# Learned estimates of DFT results for known or invented materials (not calculations)

With ML-r2SCAN, we obtain for BO<sub>12</sub>Sb<sub>6</sub>Sc in P2<sub>1</sub>, monoclinic a vibrational frequency with the highest IR intensity of 984 cm-1.
Calculations on orthorhombic Li₂SrSiTe₄ in No. 62 with ML-r2SCAN+rVV10 and r2SCAN yield a vibrational frequency with the highest IR intensity of 331 cm-1.
With ML-r2SCAN+rVV10 and r2SCAN, we obtain for BaCu<sub>2</sub>GeSe<sub>4</sub> in I-42m, tetragonal a vibrational frequency with the highest IR intensity of 251 cm-1.
Calculations on Ti3S3N2 in Cm with ML-r2SCAN yield a vibrational frequency with the highest IR intensity of 346 cm-1.
Calculations on Ag<sub>2</sub>Ga<sub>2</sub>S<sub>3</sub>Te in C2, monoclinic with ML-r2SCAN yield a vibrational frequency with the highest IR intensity of 330 cm-1.
With ML-r2SCAN+U and HSE06, we obtain for NiMnCr2O6 in R3 a vibrational frequency with the highest IR intensity of 520 cm-1.
With ML-r2SCAN+U and HSE06, we obtain for Fe<sub>2</sub>Mg<sub>6</sub>O<sub>40</sub>Ti<sub>15</sub>V in Cmmm, orthorhombic a vibrational frequency with the highest IR intensity of 306 cm-1.
Calculations on CdGa<sub>2</sub>Se<sub>3</sub>Te in P1, triclinic with ML-r2SCAN+rVV10 and r2SCAN yield a vibrational frequency with the highest IR intensity of 226 cm-1.